{"formula": "a-Si25.2Y9.8O65", "xc": "an ML model of a learned potential", "mass density (ρ) [g/cm3]": 3.02}